Compound & Symmetry & System & Functional & Remark & Result \\
\hline
ZnSnAsP & I2_12_12_1, no. 24 & Si dopant on a P site, in the growth limit that most favours this defect & ML-r2SCAN with HSE06 band edges & further charges may be stable & formation energy with the Fermi level at midgap 1.23 eV \\
MgGa2SiAs4 & P-42m, no. 111 & native As interstitial, in the growth limit that most favours this defect & ML-r2SCAN+rVV10 with HSE06 band edges & further charges may be stable & formation energy with the Fermi level at midgap 2.53 eV \\
TiO2 & Pbca & Nb on Ti's site, in the growth that favours it most & ML-r2SCAN with HSE06 band edges & further charges may be stable & formation energy with the Fermi level at midgap -0.70 eV \\
RuGe & P2_13, no. 198 & interstitial H atom, in the growth limit that most favours this defect & ML-r2SCAN with HSE06 band edges & further charges may be stable & formation energy with the Fermi level at midgap 1.36 eV \\
antimony sesquioxide & Pccn, no. 56 & Mg dopant on a Sb site, in the growth limit that most favours this defect & ML-r2SCAN with HSE06 band edges & further charges may be stable & formation energy with the Fermi level at midgap 1.21 eV \\
ZnIn2SiAs4 & Pmma, no. 51 & Zn vacancy, in the growth limit that most favours this defect & ML-r2SCAN with HSE06 band edges & further charges may be stable & formation energy with the Fermi level at midgap 1.27 eV \\
Ag2In2Se3S & C2, no. 5 & F dopant on a S site, in the growth limit that most favours this defect & ML-r2SCAN+rVV10 with HSE06 band edges & further charges may be stable & formation energy with the Fermi level at midgap 1.05 eV \\
YOF & R-3m & interstitial Ag & an ML model of the study of a defect (r2SCAN, against HSE06's band edges) & further charges may be stable & defect formation energy (DFE) with E_F at the center of the band gap, under defect-favoring growth conditions 4.09 eV \\
C9H11BrN2O4 & P2_1, no. 4 & B dopant on a C site, in the growth limit that most favours this defect & ML-r2SCAN with HSE06 band edges & further charges may be stable & formation energy with the Fermi level at midgap 2.14 eV \\
CaSnN2 & R-3m & Ca on Sn's site, in the growth that favours it most & ML-r2SCAN with HSE06 band edges & further charges may be stable & formation energy with the Fermi level at midgap 1.72 eV \\
InScO3 & P63/mmc & interstitial Sc, in the growth that favours it most & ML-r2SCAN with HSE06 band edges & further charges may be stable & formation energy with the Fermi level at midgap 2.21 eV \\
zinc monoantimonide & Pbca, no. 61 & O dopant on a Sb site, in the growth limit that most favours this defect & ML-r2SCAN with HSE06 band edges & further charges may be stable & formation energy with the Fermi level at midgap 1.99 eV \\
SeOF2 & P21 & O vacancy, in the growth that favours it most & ML-r2SCAN+rVV10 with HSE06 band edges & further charges may be stable & formation energy with the Fermi level at midgap 1.03 eV \\
Mg2NbN3 & C2/c, no. 15 & native Nb interstitial, in the growth limit that most favours this defect & ML-r2SCAN with HSE06 band edges & further charges may be stable & formation energy with the Fermi level at midgap 4.27 eV \\
GeTeSe & Cc, no. 9 & interstitial H atom, in the growth limit that most favours this defect & ML-r2SCAN with HSE06 band edges & further charges may be stable & formation energy with the Fermi level at midgap 1.28 eV \\
FrIn5S8 & C2/m, no. 12 & Fr vacancy, in the growth limit that most favours this defect & ML-r2SCAN+rVV10 with HSE06 band edges & further charges may be stable & formation energy with the Fermi level at midgap 0.64 eV \\